Q: What does ML-DFT (PBEsol) give for hexagonal Ba$_{16}$Mg$_{12}$Al$_3$Sn in No. 194?
A: The room-temperature resistivity is 165 μΩ-cm.

Task: estimate the ML-PBEsol + spin-orbit coupling result for tetragonal Zr$_4$NiAg in No. 124.
Answer: room-temperature resistivity 144 μΩ-cm

Task: estimate the ML-DFT (PBEsol) result for PuTe2 in P4/nmm.
Answer: room-temperature resistivity 40.7 μΩ-cm

Task: estimate the ML-DFT (r2SCAN) result for YPd2P2 in I4/mmm.
Answer: room-temperature resistivity 22.6 μΩ-cm

Q: What does ML-DFT (r2SCAN) give for orthorhombic Eu$_9$Hf$_9$Nb$_2$Sb$_{14}$ in No. 38?
A: The room-temperature resistivity is 81 μΩ-cm.

Task: estimate the ML-DFT (r2SCAN) result for EuMn2As2 in P-3m1.
Answer: room-temperature resistivity 62 μΩ-cm

Task: estimate the ML-DFT (r2SCAN) result for hexagonal Ca$_2$Y$_3$Al$_5$In$_4$Ag$_6$ in No. 194.
Answer: room-temperature resistivity 37.9 μΩ-cm

Task: estimate the ML-DFT (r2SCAN) result for orthorhombic Zr$_2$NbAlB$_5$ in No. 38.
Answer: room-temperature resistivity 15.0 μΩ-cm

Q: What does ML-PBEsol + spin-orbit coupling give for Sr4Bi6Pd5 in C222?
A: The room-temperature resistivity is 65 μΩ-cm.

Q: What does ML-DFT (PBEsol) give for tetragonal Ti$_3$Mn$_2$H$_2$ in No. 139?
A: The room-temperature resistivity is 33.2 μΩ-cm.

Q: What does ML-DFT (r2SCAN) give for trigonal ScHf$_3$Be$_4$Ge$_4$ in No. 164?
A: The room-temperature resistivity is 16.3 μΩ-cm.

Task: estimate the ML-DFT (r2SCAN) result for orthorhombic Li$_4$Sm$_3$Ge$_4$ in No. 71.
Answer: room-temperature resistivity 39.6 μΩ-cm

Task: estimate the ML-DFT (PBEsol) result for monoclinic YbSbSe$_3$ in No. 14.
Answer: room-temperature resistivity 139 μΩ-cm

Task: estimate the ML-DFT (PBEsol) result for orthorhombic Mg$_5$Pd$_5$Sb in No. 25.
Answer: room-temperature resistivity 15.9 μΩ-cm

Q: What does ML-DFT (r2SCAN) give for trigonal Mg$_3$ScN in No. 162?
A: The room-temperature resistivity is 11.9 μΩ-cm.

Task: estimate the ML-DFT (r2SCAN) result for hexagonal VB in No. 194.
Answer: room-temperature resistivity 12.4 μΩ-cm

Task: estimate the ML-PBEsol + spin-orbit coupling result for tetragonal WCo$_3$ in No. 139.
Answer: room-temperature resistivity 18.1 μΩ-cm

Q: What does ML-DFT (r2SCAN) give for rhombohedral K$_{24}$RbNa$_2$Br$_3$ in No. 160?
A: The room-temperature resistivity is 9.4 μΩ-cm.

Q: What does ML-DFT (r2SCAN) give for PdZn in Pm-3m?
A: The room-temperature resistivity is 4.35 μΩ-cm.

Task: estimate the ML-DFT (r2SCAN) result for Tb5BiS5 in C2/m.
Answer: room-temperature resistivity 33.8 μΩ-cm

Q: What does ML-DFT (r2SCAN) give for monoclinic Ag$_2$InTe$_3$ in No. 9?
A: The room-temperature resistivity is 70 μΩ-cm.

Task: estimate the ML-DFT (r2SCAN) result for Mo2Zn2Al7 in C2/m.
Answer: room-temperature resistivity 25.9 μΩ-cm

Q: What does ML-DFT (r2SCAN) give for rhombohedral Sc$_2$ZrZn$_3$ in No. 166?
A: The room-temperature resistivity is 43.7 μΩ-cm.

Q: What does ML-DFT (r2SCAN) give for orthorhombic Ba$_2$RhP in No. 38?
A: The room-temperature resistivity is 107 μΩ-cm.